Estimated by a model fitted to DFT

## P-3m1 TiTe2(0001) on P63/mmc Ti(0001)
surrogate r²SCAN+rVV10 results
separation work: 2.12 J/m2

## titanium monoboride (101) (Pnma)/hafnium(10-10) (P63/mmc) interface
surrogate r²SCAN+rVV10 results
separation work: 5.07 J/m2

## V3Ge(110) (Pm-3n)/trinickel silicide (110) (Pm-3m) interface
surrogate r²SCAN+rVV10 results
separation work: 5.56 J/m2

## rhenium(0001) (P63/mmc)/tetrapalladium sulfide (110) (P-421c) interface
surrogate r²SCAN+rVV10 results
separation work: 4.56 J/m2

## V3Sb(110) (Pm-3n)/Ba2Nb5O9(001) (P4/mmm) interface
surrogate r²SCAN+rVV10 results
separation work: 3.08 J/m2

## Fm-3m Pd(100) on P4132 Mo3Al2C(100)
surrogate r²SCAN+rVV10 results
separation work: 4.45 J/m2

## mercuric fluoride (110) (Fm-3m)/bismuth oxyselenide (103) (I4/mmm) interface
surrogate r²SCAN+rVV10 results
separation work: 1.21 J/m2

## titanium diselenide (0001) (P-3m1)/YCu5(10-10) (P6/mmm) interface
surrogate r²SCAN+rVV10 results
separation work: 2 J/m2

## Cu2SnTe3(121) (Imm2)/iridium(111) (Fm-3m) interface
surrogate r²SCAN+rVV10 results
separation work: 2.45 J/m2

## Fm-3m Au(100) on P21/c Pb2O3(10-1)
surrogate r²SCAN+rVV10 results
remark: this method failed a lab check: work of separation
separation work: 1.04 J/m2

## HfMo2(110) (Fd-3m)/dicobalt silicide (100) (Pnma) interface
surrogate r²SCAN+rVV10 results
separation work: 5.81 J/m2

## TmAu(111) (Pm-3m)/Ta2Se(001) (P4/nmm) interface
surrogate r²SCAN+rVV10 results
separation work: 1.27 J/m2

## Fm-3m LaMg3(100) on P4/mmm NbRu(110)
surrogate r²SCAN+rVV10 results
separation work: 2.62 J/m2

## I-4 Zr3Te(100) on Cmcm Sr3Sn2O7(100)
surrogate r²SCAN+rVV10 results
remark: this method failed a lab check: work of separation
separation work: 1.82 J/m2

## TiRu(110) (Pm-3m)/Fe3Al2Si4(001) (Cmcm) interface
surrogate r²SCAN+rVV10 results
separation work: 4.16 J/m2

## lanthanum monotelluride (100) (Fm-3m)/NbGa3(101) (I4/mmm) interface
surrogate r²SCAN+rVV10 results
separation work: 1.51 J/m2